Approximate values from a learned model for materials that may not exist (not simulated directly)

| formula | space group | case | theory | surface energy [J/m²] |
|---|---|---|---|---|
| Mg$_3$Cu$_3$Ga$_8$ | Immm, orthorhombic | (0 1 1) slab | ML-DFT-r2SCAN | 0.9 |
| Cr2CdSn2Te7 | P-4m2 | (114) surface | ML-DFT-r2SCAN | 0.3 |
| Er$_2$Fe$_7$Cu$_4$Si$_2$Ge$_4$ | I4/mmm, tetragonal | (1 0 3) slab | ML-DFT-r2SCAN | 1.6 |
| LiBaCuAl | F-43m | (100) surface | ML-DFT-r2SCAN | 0.4 |